Properties predicted by machine learning for possibly hypothetical materials:

Calculations on K2GeTeO6 (R3) with ML-r2SCAN yield an electron effective mass of 0.52 electron masses.
Calculations on BaTi2O4 (C2) with ML-r2SCAN+U+rVV10 yield a shear modulus of 52 GPa.